{"formula": "BaSi₂O₂N₂", "sg": "P2₁/c", "case": "(010) slab", "xc": "ML-r²SCAN", "ionization potential [eV]": 4.06}